| formula | space group | theory | cohesive energy [eV/atom] |
|---|---|---|---|
| Sr3Mg4Sn2 | C2/m | ML-r2SCAN meta-GGA | 2.4 |
| CaLaMgSc$_{2}$ZnPt$_{4}$ | No. 119 | ML-r2SCAN meta-GGA | 5.0 |
| LiMn$_{2}$P$_{2}$H$_{2}$O$_{10}$ | No. 157 | ML-r2SCAN meta-GGA | 5.0 |
| Ag$_{7}$La$_{6}$ | No. 8 | ML-r2SCAN meta-GGA | 3.7 |
| Th$_{8}$C$_{7}$O | No. 225 | ML-r2SCAN meta-GGA | 7.3 |
| TiMoO4F2 | Pc | ML-r²SCAN+rVV10 | 5.8 |
| Tm$_{2}$MgAlZn$_{17}$CoRh | No. 216 | ML-r2SCAN meta-GGA | 2.4 |
| LuN<sub>3</sub>O<sub>2</sub>P<sub>2</sub> | Cm, No. 8 | ML-r2SCAN meta-GGA | 5.6 |
| Al$_{7}$B$_{8}$O$_{3}$ | No. 139 | ML-r2SCAN meta-GGA | 5.6 |
| LaAgSb$_{2}$Pd$_{2}$Pt$_{2}$ | No. 99 | ML-r2SCAN meta-GGA | 4.6 |
| LaCuSb$_{2}$O$_{7}$ | No. 119 | ML-r2SCAN meta-GGA | 4.8 |
| Cd$_{2}$Bi$_{5}$P$_{2}$W$_{6}$Au$_{10}$ | No. 6 | ML-r2SCAN meta-GGA | 4.0 |
| BiHf$_{3}$S$_{3}$ | No. 160 | ML-r²SCAN+rVV10 | 5.8 |
| CaYAl$_{2}$ | No. 53 | ML-r2SCAN meta-GGA | 3.7 |
| GaReNiS$_{2}$Cl$_{4}$ | No. 160 | ML-r²SCAN+rVV10 | 4.0 |
| K$_{4}$(Se$_{4}$)(SeH)$_{2}$ | No. 1 | ML-r²SCAN+rVV10 | 2.8 |
| MgCeN$_{2}$ | No. 166 | ML-r2SCAN meta-GGA | 5.1 |
| AsCs<sub>2</sub>LiS<sub>4</sub> | Fddd, No. 70 | ML-r²SCAN+rVV10 | 3.4 |
| Li$_{4}$GaTaSi$_{2}$O$_{9}$(O$_{2}$) | No. 6 | ML-r2SCAN meta-GGA | 5.6 |
| MgSe | No. 194 | ML-r2SCAN meta-GGA | 3.6 |
| HfZrMnRh | No. 44 | ML-r2SCAN meta-GGA | 5.6 |
| Ba4Li4Be3GaAs7 | Cm | ML-r2SCAN meta-GGA | 3.5 |
| Ru$_{2}$NiGe | No. 11 | ML-r2SCAN meta-GGA | 5.3 |
| Gd$_{4}$Ge$_{2}$Bi$_{5}$ | No. 10 | ML-r²SCAN+rVV10 | 4.2 |